Estimates for ideal, clean interfaces

Fm-3m KBr(100) on Fm-3m Na2S(110) by ML-r2SCAN+rVV10 → ideal work of separation (W_sep) 0.25 J/m²
R32 Ni3S2(10-11) on Fm-3m MnO(100) by ML-r2SCAN+rVV10 (remark: this method failed a lab check: work of separation) → ideal work of separation (W_sep) 0.91 J/m²
R3m InSe(0001) on C2/m Lu2Si2O7(010) by ML-r2SCAN+rVV10 → ideal work of separation (W_sep) 0.44 J/m²
Im-3m Nb(110) on F-43m BeTe(111)A by ML-r2SCAN+rVV10 (remark: this method failed a lab check: work of separation) → ideal work of separation (W_sep) 2.1 J/m²
P-3m1 Ni2In3(0001) on Fd-3m YRh2(100) by ML-r2SCAN+rVV10 → ideal work of separation (W_sep) 3.08 J/m²
Ta (110) on top of PbWO4 (101) by ML-r2SCAN+rVV10 (remark: this method failed a lab check: a work of adhesion's change between two substrates) → separation work 1.15 J/m²
Ru (0001)/CaTi2O4 (021) by ML-r2SCAN+rVV10 → ideal work of separation (W_sep) 3.51 J/m²
Fm-3m NaF(100) on I41/a CaMoO4(001) by ML-r2SCAN+rVV10 → ideal work of separation (W_sep) 0.37 J/m²